Crystal	Symmetry	Method	ion-clamped dielectric constant
RbNdPdO3	C2/m	ML-DFT-HSE06	4.33
CaMgFe(PO4)2	P-1	ML-r2SCAN+U and HSE06	2.83
HfTi2S6	C2/m	ML-DFT-HSE06	9.5
KBiW8O27	C2	ML-DFT-HSE06	4.64
Na6La3B2At3O21	P1	ML-PBEsol+U	3.98
LaPtF7	P21/c	ML-DFT-HSE06	2.46
Cu2ZnSeS4	Pmn21	ML-DFT-HSE06	7.55
Cs3Zn(NO3)I4	Pnma	ML-DFT-r2SCAN	2.85